Approximate values from a learned model for possibly hypothetical materials (not calculations).

- MgCuZn2Sn (I-4m2): ML-r²SCAN B 70 GPa
- Al7GaAg8Te8S8 (C2): ML-r2SCAN+rVV10 B 53 GPa
- Ba3As4O13 (P1): ML-r²SCAN B 46 GPa
- Cu3NiO4 (I-42m): ML-r²SCAN B 150 GPa
- Sr5Ni6 (P-6m2): ML-r²SCAN B 37 GPa
- HgMgNiF6 (P-31c): ML-r2SCAN+U B 87 GPa
- MgZn3Ga4Cu2Ge2 (R3m): ML-r²SCAN B 76 GPa
- GaVO3 (P21/m): ML-r2SCAN+U B 105 GPa
- BiOF (P42/m): ML-r²SCAN B 48 GPa
- Ta2YbS5 (Pc): ML-r²SCAN B 58 GPa
- Cu2MnSnO4 (P2/m): ML-r2SCAN+U B 128 GPa
- Li2SnTeO6 (Pnn2): ML-r2SCAN+rVV10 B 99 GPa
- BiGeSe (R-3m): ML-r2SCAN+rVV10 B 28 GPa
- Ba6PdIr (P-31c): ML-r²SCAN B 14 GPa
- CaTaFe2O8 (Cmmm): ML-r2SCAN+U B 158 GPa
- Zn2Ag2SnSe3S2 (P1): ML-r2SCAN+rVV10 B 57 GPa
- MnZrO4 (P1): ML-r2SCAN+U B 198 GPa
- YSc3Se6 (P21/m): ML-r2SCAN+rVV10 B 69 GPa
- Sr2CaMg (P4mm): ML-r²SCAN B 16 GPa
- HSe3ClO9 (P-31c): ML-r2SCAN+rVV10 B 25 GPa
- AlOF (P-6m2): ML-r²SCAN B 166 GPa
- BaSrAlCu3Ge4 (R3): ML-r²SCAN B 68 GPa
- Ba2Sc3Al12RuPt6 (Fddd): ML-r²SCAN B 94 GPa
- Nb5Cr4Pt (P4/mmm): ML-r²SCAN B 194 GPa